Machine-learning estimates, not calculations

| formula | functional | remark | W_sep [J m⁻²] |
|---|---|---|---|
| Sn(100) on Sr2TiO4(001) (K2NiF4 structure) | ML-r²SCAN+rVV10 | this method failed a lab check: a work of adhesion's change between two substrates | 0.66 |
| hexagonal Sr (10-10)/cubic LiZn (111) junction | ML-r²SCAN+rVV10 | - | 0.95 |
| pyrite-type PdAs2 (100)/rock-salt MgO (100) junction | ML-r²SCAN+rVV10 | this method failed a lab check: work of separation | 0.57 |
| cubic NdB6 (111)/hexagonal K3As (0001) junction | ML-r²SCAN+rVV10 | this method failed a lab check: work of separation | 0.82 |
| WC-type MoP (10-10)/tetragonal Bi2O2Se (112) junction | ML-r²SCAN+rVV10 | this method failed a lab check: work of separation | 0.61 |
| I-42d CuPN2(100) on Fm-3m CeO2(111) | ML-r²SCAN+rVV10 | - | 1.4 |
| bcc Mo (100)/cubic PtP2 (100) junction | ML-r²SCAN+rVV10 | this method failed a lab check: work of separation | 3.72 |
| R-3m Sb2Te3(0001) on P-1 HfZrO4(001) [baddeleyite (001)] | ML-r²SCAN+rVV10 | - | 0.35 |
| Ca (111) on C-terminated W2C (110) | ML-r²SCAN+rVV10 | this method has passed no lab check, and failed one on pairs that react | 2.73 |
| tetragonal MnPd (001)/cubic Si (110) junction | ML-r²SCAN+rVV10 | this method failed a lab check: work of separation | 3.56 |
| tetragonal VNi3 (112)/antifluorite Na2O (111) junction | ML-r²SCAN+rVV10 | this method failed a lab check: work of separation | 0.7 |
| Cmcm SrSn(010) on Pnma Ca2GeO4(100) | ML-r²SCAN+rVV10 | this method failed a lab check: work of separation | 1.02 |
| marcasite-type CuSe2 (001)/rutile RuO2 (110) junction | ML-r²SCAN+rVV10 | - | 1.34 |
| Pnma PdGe(101) on C2/m Ni3Sn4(100) | ML-r²SCAN+rVV10 | - | 2.49 |
| hexagonal ZrB2 (10-11)/rhombohedral Sr2NBr (10-14) junction | ML-r²SCAN+rVV10 | this method failed a lab check: work of separation | 0.89 |
| cubic PtSn2 (110)/MAX-phase Ti2AlN (0001) junction | ML-r²SCAN+rVV10 | - | 3.27 |